At the ML-r2SCAN with HSE06 band edges level, Ag on Ga's site in AgGaO2 (R-3m) (remark: further charges may be stable) shows a (0/-) CTL above the VBM of 1.59 eV.
At the ML-r2SCAN with HSE06 band edges level, a vacancy on the U sublattice in K3UO2F5 (I41/a, tetragonal) (remark: further charges may be stable) shows a (0/-) CTL above the VBM of 2.65 eV.
According to ML-r2SCAN with HSE06 band edges, Li on Hg's site in Cu6Hg3As4S12 (R3) (remark: further charges may be stable) has a (0/-) CTL above the VBM of 0.04 eV.
At the ML-DFT-HSE06 level, C substituting for O in Al4B6O15 (R3, rhombohedral) (remark: further charges may be stable) shows a (0/-) CTL above the VBM of 3.70 eV.
At the ML-r2SCAN+rVV10 with HSE06 band edges level, Li substituting for Zn in Cu2ZnSiTe4 (I-42m, tetragonal) (remark: further charges may be stable) shows a (0/-) CTL above the VBM of 0.03 eV.
According to ML-DFT-HSE06, F substituting for S in CBTS (BaCu2SnS4) (P3121, trigonal) (remark: further charges may be stable) has a (0/-) CTL above the VBM of 0.95 eV.
According to ML-DD-RSH-CAM, Zr on Y's site in BaY2Si2O7F2 (P-1) (remark: further charges may be stable) has a (0/-) CTL above the VBM of 7.87 eV.
At the ML-DFT-HSE06 level, Cl substituting for O in Au2(Se2O5)(SeO3)2 (C2/c, monoclinic) (remark: further charges may be stable) shows a (0/-) CTL above the VBM of 2.73 eV.
According to ML-DFT-HSE06, an interstitial H atom in half-Heusler HoPdBi (remark: further charges may be stable; 4f levels left out) has a (0/-) CTL above the VBM of 0.00 eV.
At the ML-DD-RSH-CAM level, a vacancy on the N sublattice in ScFeN2 (P3m1, trigonal) (remark: further charges may be stable) shows a (0/-) CTL above the VBM of 1.95 eV.
At the ML-r2SCAN with HSE06 band edges level, vanadium substituting for Mg in MgAl2SiN4 (I-42m, tetragonal) (remark: further charges may be stable) shows a (0/-) CTL above the VBM of 4.52 eV.
According to ML-DD-RSH-CAM, a vacancy on the Ba sublattice in BaCa2(HfO3)2F2 (Cmcm, orthorhombic) (remark: further charges may be stable) has a (0/-) CTL above the VBM of 2.00 eV.
At the ML-DFT-HSE06 level, N substituting for Se in MgMn2As2Se7 (P4/mcc, tetragonal) (remark: further charges may be stable) shows a (0/-) CTL above the VBM of 0.26 eV.
At the ML-r2SCAN with HSE06 band edges level, W substituting for Nb in Ba2Nb2O7 (Cmc21, orthorhombic) (remark: further charges may be stable) shows a (0/-) CTL above the VBM of 4.02 eV.
At the ML-r2SCAN+rVV10 with HSE06 band edges level, Co substituting for As in ordered Ga0.5Al0.5As (P-4m2, tetragonal) (remark: further charges may be stable) shows a (0/-) CTL above the VBM of 0.53 eV.
According to ML-DD-RSH-CAM, Re substituting for Dy in NaDySe2 (R-3m, rhombohedral) (remark: further charges may be stable; 4f levels left out) has a (0/-) CTL above the VBM of 2.42 eV.
According to ML-DD-RSH-CAM, the La self-interstitial in La3ScO6 (R-3, rhombohedral) (remark: further charges may be stable) has a (0/-) CTL above the VBM of 6.21 eV.
According to ML-r2SCAN with HSE06 band edges, Mg substituting for Al in Al2SiO5 (P-1, triclinic) (remark: further charges may be stable) has a (0/-) CTL above the VBM of 1.63 eV.
According to ML-r2SCAN with HSE06 band edges, N substituting for O in ordered Sr0.5Ca0.5O (I41/amd, tetragonal) (remark: further charges may be stable) has a (0/-) CTL above the VBM of 2.58 eV.
According to ML-r2SCAN with HSE06 band edges, Pd substituting for B in zinc orthoborate (Zn3(BO3)2) (R-3c, rhombohedral) (remark: further charges may be stable) has a (0/-) CTL above the VBM of 2.96 eV.
At the ML-r2SCAN with HSE06 band edges level, Zr substituting for La in Bi2La4O9 (Pbam, orthorhombic) (remark: further charges may be stable) shows a (0/-) CTL above the VBM of 3.23 eV.
At the ML-r2SCAN+rVV10 with HSE06 band edges level, a vacancy on the Na sublattice in sodium sulphide (Na2S) (Fm-3m, cubic) (remark: further charges may be stable) shows a (0/-) CTL above the VBM of 1.27 eV.
According to ML-DD-RSH-CAM, B on P's site in NaP (P212121) (remark: further charges may be stable) has a (0/-) CTL above the VBM of 1.10 eV.
According to ML-DFT-HSE06, antisite Pu on the Tl sublattice in TlPu2O6 (P-31m, trigonal) (remark: further charges may be stable) has a (0/-) CTL above the VBM of 1.74 eV.